At the ML-r2SCAN level, TiNi2Ga on a zinc oxide (0001) substrate shows an energy per unit interface area of -1.30 J m⁻².

At the ML-r2SCAN level, Nb3Ga on a 6H-SiC (000-1) substrate shows an energy per unit interface area of 1.39 J m⁻².

According to ML-r2SCAN, Dy on α-Ga2O3(0001) has an energy per unit interface area of -7.02 J m⁻².

According to ML-r2SCAN, YGa2 on AlGaN2(000-1) has an energy per unit interface area of 1.06 J m⁻².

According to ML-r2SCAN, Pt7Cu on a c-BN (001) substrate has an energy per unit interface area of 4.02 J m⁻².

At the ML-r2SCAN level, TaPt2 on an In2AsP (001) substrate shows an energy per unit interface area of 0.97 J m⁻².

At the ML-r2SCAN level, platinum silicide on a gallium nitride (10-10) substrate shows an energy per unit interface area of 1.01 J m⁻².

At the ML-r2SCAN level, CrSi on CdZnTe2(110) shows an energy per unit interface area of 1.80 J m⁻².

According to ML-r2SCAN, VIr on a SiGe (110) substrate has an energy per unit interface area of 0.57 J m⁻².

At the ML-r2SCAN level, ScZn on a Ga2AsSb (110) substrate shows an energy per unit interface area of -0.53 J m⁻².

According to ML-r2SCAN, Hf3Si2 on a β-Ga2O3 (-201) substrate has an energy per unit interface area of -2.87 J m⁻².

At the ML-r2SCAN level, indium on a F-terminated diamond (110) substrate shows an energy per unit interface area of -4.42 J m⁻².

At the ML-r2SCAN level, MoNi4 on a cadmium selenide (0001) substrate shows an energy per unit interface area of 1.09 J m⁻².

At the ML-r2SCAN level, Ni3Sb on Si(001), with segregated Mo shows an energy per unit interface area of 0.06 J m⁻².

At the ML-r2SCAN level, Ti5Sn3 on an AlGaSb2 (110) substrate shows an energy per unit interface area of 0.41 J m⁻².

At the ML-r2SCAN level, tungsten diphosphide on a N-terminated diamond (100) substrate shows an energy per unit interface area of 3.88 J m⁻².